Estimated by a model fitted to DFT

{"compound": "tetragonal Sr2Nb5O9(001)/hexagonal Pt2B(10-10)", "method": "ML-r²SCAN+rVV10", "W_sep [J m⁻²]": 1.86}
{"compound": "hexagonal Zr3Al3C5(0001)/hexagonal MoP(0001)", "method": "ML-r²SCAN+rVV10", "W_sep [J m⁻²]": 5.26}
{"compound": "Pnma TiB(001) on Fd-3m CoCr2O4(100)", "method": "ML-r²SCAN+rVV10", "remark": "this method failed a lab check: work of separation", "W_sep [J m⁻²]": 4.95}
{"compound": "cubic YB12(110)/orthorhombic perovskite NaMgF3(001)", "method": "ML-r²SCAN+rVV10", "remark": "this method failed a lab check: work of separation", "W_sep [J m⁻²]": 1.2}
{"compound": "MgCu2-type NdPt2(111)/α-Li2O(111)", "method": "ML-r²SCAN+rVV10", "remark": "this method failed a lab check: work of separation", "W_sep [J m⁻²]": 1.2}
{"compound": "body-centered cubic Ta(110)/monoclinic HfO2(10-1)", "method": "ML-r²SCAN+rVV10", "remark": "this method failed a lab check: work of separation", "W_sep [J m⁻²]": 2.15}
{"compound": "rhombohedral Ti5Al2C3(0001)/rhombohedral Pt3Te4(0001)", "method": "ML-r²SCAN+rVV10", "W_sep [J m⁻²]": 2.69}
{"compound": "tetragonal TaRu(110)/orthorhombic P(010)", "method": "ML-r²SCAN+rVV10", "remark": "this method failed a lab check: work of separation", "W_sep [J m⁻²]": 2.68}
{"compound": "CsCl-type ErMg(110)/cubic CoSi(100)", "method": "ML-r²SCAN+rVV10", "W_sep [J m⁻²]": 3.29}
{"compound": "B2 PrCd(111)/cubic SrTiO3(100)", "method": "ML-r²SCAN+rVV10", "remark": "this method failed a lab check: work of separation", "W_sep [J m⁻²]": 2.17}
{"compound": "Ti(0001) on KMgF3(110) (cubic perovskite structure)", "method": "ML-r²SCAN+rVV10", "remark": "this method failed a lab check: a work of adhesion's change between two substrates", "W_sep [J m⁻²]": 1.02}
{"compound": "Ce(001) on NiSi(111) (MnP structure)", "method": "ML-r²SCAN+rVV10", "remark": "this method has passed no lab check, and failed one on pairs that react", "W_sep [J m⁻²]": 3.24}
{"compound": "hexagonal close-packed Lu(0001)/TaN(11-20) [P-62m]", "method": "ML-r²SCAN+rVV10", "W_sep [J m⁻²]": 4.1}
{"compound": "Mo2C(101) (ζ-Fe2N type)/La(001) interface", "method": "ML-r²SCAN+rVV10", "remark": "this method has passed no lab check, and failed one on pairs that react", "W_sep [J m⁻²]": 3.3}
{"compound": "tetragonal TaO2(110)/monoclinic TaTe2(20-1)", "method": "ML-r²SCAN+rVV10", "W_sep [J m⁻²]": 0.57}
{"compound": "hexagonal Zr(10-11)/orthorhombic ThS2(100)", "method": "ML-r²SCAN+rVV10", "remark": "this method failed a lab check: work of separation", "W_sep [J m⁻²]": 2.3}
{"compound": "cubic YSb(100)/B32 LiGa(111)", "method": "ML-r²SCAN+rVV10", "W_sep [J m⁻²]": 0.74}
{"compound": "SiC(110) [F-43m]/orthorhombic perovskite GdGaO3(001)", "method": "ML-r²SCAN+rVV10", "W_sep [J m⁻²]": 3.58}
{"compound": "R-3m CuRhO2(10-14) on Fm-3m ZrO2(110)", "method": "ML-r²SCAN+rVV10", "W_sep [J m⁻²]": 1.03}
{"compound": "orthorhombic Ag3Sn(021)/cubic LaTe(100)", "method": "ML-r²SCAN+rVV10", "W_sep [J m⁻²]": 1.29}
{"compound": "trigonal Ta2C(0001)/CsCl-type ErMg(111)", "method": "ML-r²SCAN+rVV10", "W_sep [J m⁻²]": 3.36}
{"compound": "B2 NdCd(111)/InSe(0001) [P-6m2]", "method": "ML-r²SCAN+rVV10", "remark": "this method failed a lab check: work of separation", "W_sep [J m⁻²]": 1.74}
{"compound": "cubic AuZn(100)/cubic CdTe(110)", "method": "ML-r²SCAN+rVV10", "remark": "this method failed a lab check: work of separation", "W_sep [J m⁻²]": 0.86}
{"compound": "Pnma ZrPtGe(100) on Fm-3m Pb(100)", "method": "ML-r²SCAN+rVV10", "W_sep [J m⁻²]": 2.2}